Task: estimate the ML-G0W0 with spin-orbit coupling result for AgGeSbSe3 (space group P1).
Answer: estimated bandgap energy 0.93 eV

Task: estimate the ML-HSE06 hybrid DFT result for orthorhombic BaGeS2 (space group Pmn21).
Answer: estimated bandgap energy 1.93 eV

Q: What does ML-DD-r2SCANH give for tetragonal magnesium gallium sulfide (space group I-4)?
A: The estimated bandgap energy is 4.69 eV.

Q: What does ML-HSE06+D3 give for monoclinic Cd3Zn(SH)SeS2Cl (space group P21/m)?
A: The estimated bandgap energy is 2.49 eV.